Surrogate-model predictions

cubic V3Sb(110)/rhombohedral BiFeO3(11-20) stack by estimated r2SCAN+rVV10 (remark: this method failed a lab check: work of separation) => work of separation 4.51 J/m^2